Properties predicted by machine learning for known or invented materials:

ML-r2SCAN+rVV10 run on Li2Sc2Ta2S in I4/mmm, tetragonal finished: reflectance (dip in reflectance) = 41 %
ML-r²SCAN run on Y36Ge3C7Se11S15 in Pm, monoclinic finished: reflectance (dip in reflectance) = 21 %
ML-r²SCAN run on AgNiRhGaP in P4/nmm finished: reflectance (dip in reflectance) = 44 %
ML-r²SCAN run on SrIn2Ga in Pnma, orthorhombic finished: reflectance (dip in reflectance) = 59 %
ML-r²SCAN run on Dy2NbV3Ga8 in P-4, tetragonal finished: reflectance (dip in reflectance) = 49 %
ML-r2SCAN+rVV10 run on PuCaY2S4 in P2/m, monoclinic finished: reflectance (dip in reflectance) = 10 %
ML-r²SCAN run on LaYPt4Ga2 in P-6m2, hexagonal finished: reflectance (dip in reflectance) = 38 %
ML-r²SCAN run on MoZrGa in Fmmm finished: reflectance (dip in reflectance) = 51 %
ML-r²SCAN run on ThRh in Cmcm, orthorhombic finished: reflectance (dip in reflectance) = 49 %
ML-r²SCAN run on Ag12GeRh2O in P4/mmm, tetragonal finished: reflectance (dip in reflectance) = 50 %
ML-r²SCAN run on Zn2SrIn3 in Cmmm, orthorhombic finished: reflectance (dip in reflectance) = 69 %
ML-r²SCAN run on PdPuGe2 in Pnma, orthorhombic finished: reflectance (dip in reflectance) = 45 %
ML-r²SCAN run on ErSr2 in P6_3/mmc, hexagonal finished: reflectance (dip in reflectance) = 50 %
ML-r²SCAN run on CrNb2Sb in Cmcm finished: reflectance (dip in reflectance) = 50 %
ML-r2SCAN+rVV10 run on CuPt2Se6 in C2/m finished: reflectance (dip in reflectance) = 42 %
ML-r²SCAN run on VCo2Zn in P4/mmm, tetragonal finished: reflectance (dip in reflectance) = 54 %
ML-r²SCAN run on Si2PdAu in I-4m2, tetragonal finished: reflectance (dip in reflectance) = 48 %
ML-r²SCAN run on BaAgAl in P2_1/c, monoclinic finished: reflectance (dip in reflectance) = 46 %
ML-r²SCAN run on Sc4RhTi2 in R-3m, rhombohedral finished: reflectance (dip in reflectance) = 42 %
ML-r2SCAN+rVV10 run on CuPtTa in I4_1md, tetragonal finished: reflectance (dip in reflectance) = 46 %
ML-r²SCAN run on Si3Ni3Sn4As2 in P-6, hexagonal finished: reflectance (dip in reflectance) = 56 %
ML-r²SCAN run on HfSe2Ni3 in P4/mmm, tetragonal finished: reflectance (dip in reflectance) = 36 %
ML-r²SCAN run on La4CAs in C2/c, monoclinic finished: reflectance (dip in reflectance) = 36 %
ML-r²SCAN run on Zr2RhGa4Sn2 in P31m, trigonal finished: reflectance (dip in reflectance) = 50 %
ML-r²SCAN run on SrCoNiSn in F-43m finished: reflectance (dip in reflectance) = 38 %
ML-r²SCAN run on Ni2Ge2Ir2Pt3S in C2/m, monoclinic finished: reflectance (dip in reflectance) = 50 %
ML-r²SCAN run on La2V2Pt2CN in Cm, monoclinic finished: reflectance (dip in reflectance) = 43 %
ML-r²SCAN run on ScZrTaIr in F-43m, cubic finished: reflectance (dip in reflectance) = 48 %
ML-r²SCAN run on Hf4PdZn in P4/mmm, tetragonal finished: reflectance (dip in reflectance) = 50 %
ML-r²SCAN run on Ba2Pd4CuGe3 in P-4m2, tetragonal finished: reflectance (dip in reflectance) = 35 %
ML-r²SCAN run on Zr2PtC in P6_3/mmc, hexagonal finished: reflectance (dip in reflectance) = 39 %
ML-r²SCAN run on Sn3Cu2Zn2P4 in C2/c, monoclinic finished: reflectance (dip in reflectance) = 46 %